{"compound": "BaSrZrSnO6", "space_group": "F-43m", "method": "ML-DFT (r2SCAN)", "average electron effective mass [m_0]": 0.45}
{"compound": "CuFeGaO4", "space_group": "Imma, #74", "method": "ML-r²SCAN+U", "average electron effective mass [m_0]": 3.2}
{"compound": "CsTl4Br5", "space_group": "Immm, #71", "method": "ML-r²SCAN+rVV10", "average electron effective mass [m_0]": 0.48}
{"compound": "Pb3MgBr8", "space_group": "R-3, #148", "method": "ML-r²SCAN+rVV10", "average electron effective mass [m_0]": 0.77}
{"compound": "C16H15N3S2", "space_group": "P-1, #2", "method": "ML-r²SCAN+rVV10", "average electron effective mass [m_0]": 5.7}
{"compound": "LiTiPdGa", "space_group": "F-43m, #216", "method": "ML-DFT (r2SCAN)", "average electron effective mass [m_0]": 1.72}
{"compound": "Fr2TlYF6", "space_group": "Fm-3m", "method": "ML-DFT (r2SCAN)", "average electron effective mass [m_0]": 0.77}
{"compound": "Al3HoS6", "space_group": "P2_1/m, #11", "method": "ML-r²SCAN+rVV10, without spin-orbit coupling, over all directions", "average electron effective mass [m_0]": 0.73}
{"compound": "YCl4", "space_group": "C2/m, #12", "method": "ML-r²SCAN+rVV10", "average electron effective mass [m_0]": 2.76}
{"compound": "Cs14Rb7BeF23", "space_group": "Pc, #7", "method": "ML-DFT (r2SCAN)", "average electron effective mass [m_0]": 0.51}
{"compound": "C8H18N4O3", "space_group": "C2/c, #15", "method": "ML-r²SCAN+rVV10", "average electron effective mass [m_0]": 4.4}
{"compound": "PrGa3(ScO3)4", "space_group": "R32, #155", "method": "ML-DFT (r2SCAN)", "average electron effective mass [m_0]": 1.38}
{"compound": "Na3La7Au4Br12Cl18", "space_group": "P-1, #2", "method": "ML-r²SCAN+rVV10", "average electron effective mass [m_0]": 9.6}
{"compound": "Y2(MoO3)(OH)2", "space_group": "Pnma", "method": "ML-r²SCAN+U", "average electron effective mass [m_0]": 2.9}
{"compound": "Li4NpUGe2Te8", "space_group": "P-1", "method": "ML-r²SCAN+rVV10", "average electron effective mass [m_0]": 5.6}
{"compound": "SrCoRu2O8", "space_group": "P-3", "method": "ML-r²SCAN+U", "average electron effective mass [m_0]": 5.0}